A substitutional Mg impurity at the La site (Mg_{La}) in Bi4Au3La3 (No. 220) was studied in ML-HSE (remark: further charges may be stable), where its ε(−/0) − Ev equals 0.00 eV.
A substitutional Al impurity at the Ti site (Al_{Ti}) in TiO2 (No. 136) was studied in ML-HSE (remark: further charges may be stable), where its ε(−/0) − Ev equals 0.30 eV.
The Zn vacancy (V_{Zn}) in AlZn2CuS4 (No. 121) was studied in ML-HSE (remark: further charges may be stable), where its ε(−/0) − Ev equals 0.50 eV.
Within ML-r2SCAN with HSE06 band edges, a substitutional Be impurity at the B site (Be_{B}) in In3KB2Se2 (No. 115) (remark: further charges may be stable) is found to have an ε(−/0) − Ev of 0.10 eV.
The Hg vacancy (V_{Hg}) in HgMgGe2P4 (No. 82) was studied in ML-HSE (remark: further charges may be stable), where its ε(−/0) − Ev equals 0.36 eV.
Within ML-r2SCAN with HSE06 band edges, the Si vacancy (V_{Si}) in BeSiO3 (No. 21) (remark: further charges may be stable) is found to have an ε(−/0) − Ev of 3.12 eV.
A substitutional Ba impurity at the Ga site (Ba_{Ga}) in ordered In0.125Ga0.875As (No. 216) was studied in ML-r2SCAN with HSE06 band edges (remark: further charges may be stable), where its ε(−/0) − Ev equals 0.18 eV.
Within ML-DD-RSH-CAM, Zr on Y's site in Y3ScO6 (Ia-3) (remark: further charges may be stable) is found to have an ε(−/0) − Ev of 6.29 eV.
Within ML-r2SCAN+rVV10 with HSE06 band edges, a S antisite on the W site (S_{W}) in ordered W0.5Mo0.5S2 (No. 187) (remark: further charges may be stable) is found to have an ε(−/0) − Ev of 0.89 eV.
A substitutional Ca impurity at the Sn site (Ca_{Sn}) in Sn3Ga17Sb7Te5 (No. 121) was studied in ML-HSE (remark: further charges may be stable), where its ε(−/0) − Ev equals 0.10 eV.
A substitutional Se impurity at the P site (Se_{P}) in Cd3ZnSr8P8 (No. 2) was studied in ML-r2SCAN+rVV10 with HSE06 band edges (remark: further charges may be stable), where its ε(−/0) − Ev equals 1.58 eV.
The Cu vacancy (V_{Cu}) in HgCu2SiSe3S (No. 8) was studied in ML-HSE (remark: further charges may be stable), where its ε(−/0) − Ev equals 0.03 eV.
Within ML-DD-RSH-CAM, Ge on N's site in CaGeN2 (Pna21) (remark: further charges may be stable) is found to have an ε(−/0) − Ev of 2.67 eV.
A substitutional K impurity at the Ba site (K_{Ba}) in BaF2 (No. 225) was studied in ML-HSE (remark: further charges may be stable), where its ε(−/0) − Ev equals 1.26 eV.
Within ML-DD-RSH-CAM, interstitial Ge (Ge_{i}) in Sr2GeO4 (No. 139) (remark: further charges may be stable) is found to have an ε(−/0) − Ev of 5.08 eV.
Within ML-r2SCAN+rVV10 with HSE06 band edges, N on Se's site in Ba2SiSe4 (P21/m) (remark: further charges may be stable) is found to have an ε(−/0) − Ev of 0.84 eV.
Within ML-r2SCAN with HSE06 band edges, a substitutional Ti impurity at the Ta site (Ti_{Ta}) in TaRbO3 (No. 12) (remark: further charges may be stable) is found to have an ε(−/0) − Ev of 1.23 eV.
Within ML-r2SCAN+rVV10 with HSE06 band edges, the S vacancy (V_{S}) in SiS2 (No. 43) (remark: further charges may be stable) is found to have an ε(−/0) − Ev of 3.41 eV.
S on F's site in GaHfF5 (C2/c) was studied in ML-r2SCAN+rVV10 with HSE06 band edges (remark: further charges may be stable), where its ε(−/0) − Ev equals 1.76 eV.
A substitutional Sb impurity at the S site (Sb_{S}) in ordered CaSe0.2S0.8 (No. 12) was studied in ML-r2SCAN with HSE06 band edges (remark: further charges may be stable), where its ε(−/0) − Ev equals 1.54 eV.
Within ML-DD-RSH-CAM, the Ag vacancy (V_{Ag}) in AlAg2BS4 (No. 82) (remark: further charges may be stable) is found to have an ε(−/0) − Ev of 0.27 eV.
Within ML-HSE, the Te vacancy (V_{Te}) in Cd3Hg2TeS4 (No. 119) (remark: further charges may be stable) is found to have an ε(−/0) − Ev of 0.80 eV.
Within ML-r2SCAN+rVV10 with HSE06 band edges, a substitutional Ni impurity at the W site (Ni_{W}) in WTe2 (No. 194) (remark: further charges may be stable) is found to have an ε(−/0) − Ev of 0.72 eV.
Within ML-HSE, a substitutional N impurity at the Te site (N_{Te}) in zinc-blende BeTe (remark: further charges may be stable) is found to have an ε(−/0) − Ev of 0.08 eV.
A substitutional P impurity at the Se site (P_{Se}) in La3SrSbSe4 (No. 146) was studied in ML-DD-RSH-CAM (remark: further charges may be stable), where its ε(−/0) − Ev equals 0.17 eV.
A substitutional Ge impurity at the As site (Ge_{As}) in Al2InAs3 (No. 9) was studied in ML-r2SCAN+rVV10 with HSE06 band edges (remark: further charges may be stable), where its ε(−/0) − Ev equals 0.33 eV.
Within ML-r2SCAN with HSE06 band edges, interstitial H (H_{i}) in AlCuO2 (No. 194) (remark: further charges may be stable) is found to have an ε(−/0) − Ev of 2.51 eV.
Within ML-DD-RSH-CAM, the S vacancy (V_{S}) in Sc4Ag3NaS8 (No. 166) (remark: further charges may be stable) is found to have an ε(−/0) − Ev of 2.24 eV.
A substitutional N impurity at the O site (N_{O}) in Ca2BiO6As (No. 36) was studied in ML-DD-RSH-CAM (remark: further charges may be stable), where its ε(−/0) − Ev equals 2.56 eV.
A substitutional Al impurity at the Co site (Al_{Co}) in CoKB3O6 (No. 20) was studied in ML-r2SCAN with HSE06 band edges (remark: further charges may be stable), where its ε(−/0) − Ev equals 4.37 eV.
A substitutional N impurity at the S site (N_{S}) in BS2 (No. 14) was studied in ML-r2SCAN+rVV10 with HSE06 band edges (remark: further charges may be stable), where its ε(−/0) − Ev equals 1.17 eV.
Within ML-DD-RSH-CAM, interstitial O (O_{i}) in V2Ra3O8 (No. 166) (remark: further charges may be stable) is found to have an ε(−/0) − Ev of 4.27 eV.